Neural-network predictions for real and hypothetical materials (not simulated directly):

We ran ML-r²SCAN with HSE06 band edges on Nb incorporated on the Zr sublattice in ZrO2 in Pbca (optimal growth conditions for forming the defect) (remark: further charges may be stable) and found that its E_f(q = +1, E_F = E_VBM) is -2.8 eV.
We ran ML-r²SCAN+rVV10 with HSE06 band edges on N incorporated on the Se sublattice in Bi2Se3 in R-3m (optimal growth conditions for forming the defect) (remark: further charges may be stable) and found that its E_f(q = +1, E_F = E_VBM) is 3.8 eV.
We ran ML-r²SCAN with HSE06 band edges on Ni incorporated on the O sublattice in BaTi5O11 in P21/c (optimal growth conditions for forming the defect) (remark: further charges may be stable) and found that its E_f(q = +1, E_F = E_VBM) is -0.6 eV.
We ran ML-r²SCAN with HSE06 band edges on antisite S on the Ga sublattice in TlGaS2 in Pna21 (optimal growth conditions for forming the defect) (remark: further charges may be stable) and found that its E_f(q = +1, E_F = E_VBM) is 1.3 eV.